ML-r²SCAN+rVV10 with HSE06 band edges gives K2PtCl4(111) (P4/mmm) contacted by RuB2(100) (Pmmn) (remark: this method failed a lab check) an electron barrier of 1.0 eV.